Surrogate-model predictions

Q: What does ML-predicted HSE06 give for Re on Si's site next to Ti on Si's site in Si2N2O (space group Cmc21)?
A: The binding energy E<sub>b</sub> (Fermi level in the middle of the gap, positive = bound) is 0.39 eV.

Q: What does surrogate HSE06 give for a pair made of a B dopant on an Al site and a native O interstitial in alpha-Al<sub>2</sub>O<sub>3</sub> (space group R-3c, #167)?
A: The binding energy E<sub>b</sub> (neutral pair from neutral constituents, positive = bound) is 0.95 eV.

Task: estimate the ML-estimated HSE06 result for a pair made of a Si dopant on a La site and a W dopant on a La site in rhombohedral LaAlO<sub>3</sub>.
Answer: binding energy E<sub>b</sub> (neutral pair from neutral constituents, positive = bound) 0.96 eV

Task: estimate the surrogate HSE06 result for a pair made of a P dopant on an O site and a P dopant on a Zr site in baddeleyite (ZrO<sub>2</sub>).
Answer: binding energy E<sub>b</sub> (P<sub>O</sub>′ + P<sub>Zr</sub><sup>•</sup> ⇌ (P<sub>O</sub>–P<sub>Zr</sub>)<sup>×</sup>, positive = bound) 2.04 eV

Q: What does ML-HSE06 give for Cd on Cu's site next to Te on O's site in Cu2O (space group Pn-3m)?
A: The binding energy E<sub>b</sub> (Fermi level at the valence band maximum, positive = bound) is -0.08 eV.

Q: What does surrogate HSE06 give for a pair made of vanadium on a lattice site and an interstitial F atom in Ge-I?
A: The binding energy E<sub>b</sub> (Fermi level at the valence band maximum, positive = bound) is 0.6 eV.

Task: estimate the ML-estimated HSE06 result for a pair made of an Ag dopant on a Si site and a native Si interstitial in 3C-SiC (space group F-43m, #216).
Answer: binding energy E<sub>b</sub> (Ag<sub>Si</sub><sup>×</sup> + Si<sub>i</sub><sup>••</sup> ⇌ (Ag<sub>Si</sub>–Si<sub>i</sub>)<sup>••</sup>, positive = bound) 1.76 eV

Q: What does surrogate HSE06 give for a pair made of a F dopant on a N site and a Re dopant on a B site in hexagonal BN?
A: The binding energy E<sub>b</sub> (F<sub>N</sub><sup>×</sup> + Re<sub>B</sub><sup>•</sup> ⇌ (F<sub>N</sub>–Re<sub>B</sub>)<sup>•</sup>, positive = bound) is 2.8 eV.

Task: estimate the ML-HSE06 result for a pair made of As on a lattice site and Cu on a lattice site in diamond (C).
Answer: binding energy E<sub>b</sub> (As<sub>C</sub><sup>•</sup> + Cu<sub>C</sub>′′′ ⇌ (As<sub>C</sub>–Cu<sub>C</sub>)′′, positive = bound) 3.57 eV

Task: estimate the ML-HSE06 result for Sr on Mo's site next to Ti on Mo's site in 2H-MoS2 (space group P63/mmc).
Answer: binding energy E<sub>b</sub> (Sr<sub>Mo</sub><sup>×</sup> + Ti<sub>Mo</sub>′ ⇌ (Sr<sub>Mo</sub>–Ti<sub>Mo</sub>)′, positive = bound) 0.94 eV

Q: What does estimated HSE06 give for a pair made of an interstitial Be atom and an interstitial Be atom in alpha-GaN?
A: The binding energy E<sub>b</sub> (Be<sub>i</sub><sup>••</sup> + Be<sub>i</sub><sup>••</sup> + 2 e⁻ ⇌ (Be<sub>i</sub>–Be<sub>i</sub>)<sup>••</sup>, positive = bound) is -0.2 eV.

Q: What does surrogate HSE06 give for a pair made of a N dopant on an O site and a native O interstitial in alpha-quartz SiO<sub>2</sub> (space group P3<sub>2</sub>21, #154)?
A: The binding energy E<sub>b</sub> (Fermi level in the middle of the gap, positive = bound) is 1.98 eV.

Q: What does surrogate HSE06 give for a pair made of a Mg dopant on a Hf site and a Se dopant on an O site in polar orthorhombic HfO<sub>2</sub> (space group Pca2<sub>1</sub>, #29)?
A: The binding energy E<sub>b</sub> (neutral pair from neutral constituents, positive = bound) is 3.14 eV.

Task: estimate the ML-HSE06 result for a pair made of an In-site vacancy and an interstitial K atom in zinc-blende InP.
Answer: binding energy E<sub>b</sub> (neutral pair from neutral constituents, positive = bound) 1.6 eV

Task: estimate the estimated HSE06 result for a pair made of an Y-site vacancy and an interstitial Ni atom in cubic Y<sub>2</sub>O<sub>3</sub>.
Answer: binding energy E<sub>b</sub> (neutral pair from neutral constituents, positive = bound) 5.06 eV

Q: What does estimated HSE06 give for a pair made of a B dopant on a Ga site and a Sn dopant on a Ga site in CuAu-type In<sub>0.5</sub>Ga<sub>0.5</sub>As (ordered alloy phase)?
A: The binding energy E<sub>b</sub> (Fermi level in the middle of the gap, positive = bound) is 0.02 eV.